Neural-network predictions for known or invented materials

At the ML-r2SCAN level, SnCu₅ [Cmmm, no. 65] shows a minimum unscreened plasma energy over polarizations of 7.93 eV. According to ML-r2SCAN, Ca5Mg4Ag4 [I4/m] has a minimum unscreened plasma energy over polarizations of 3.66 eV. At the ML-r2SCAN level, Au₃Cu₃Mg₂ [Immm, no. 71] shows a minimum unscreened plasma energy over polarizations of 6.72 eV. According to ML-r2SCAN, Cu₅BaP₃ [Cmcm, no. 63] has a minimum unscreened plasma energy over polarizations of 2.23 eV. At the ML-r2SCAN level, Sn₄In [C2/m, no. 12] shows a minimum unscreened plasma energy over polarizations of 7.90 eV. At the ML-r2SCAN level, TlAuK [Pnma, no. 62] shows a minimum unscreened plasma energy over polarizations of 2.65 eV. At the ML-r2SCAN level, ZnNi₃Y₂ [P6/mmm, no. 191] shows a minimum unscreened plasma energy over polarizations of 3.48 eV. According to ML-r2SCAN+rVV10, AuIr₂In₁₀ZrSe₂ [R3̄m, no. 166] has a minimum unscreened plasma energy over polarizations of 2.27 eV. According to ML-r2SCAN, Zr₂NbB [Cmcm, no. 63] has a minimum unscreened plasma energy over polarizations of 2.66 eV. At the ML-r2SCAN level, AlCo₂Lu₂ [C2/c, no. 15] shows a minimum unscreened plasma energy over polarizations of 1.93 eV. According to ML-r2SCAN, Zn₃AuSr₂ [Fmmm, no. 69] has a minimum unscreened plasma energy over polarizations of 4.52 eV. At the ML-r2SCAN level, Sn₆AuNi₃ [R3̄m, no. 166] shows a minimum unscreened plasma energy over polarizations of 4.03 eV.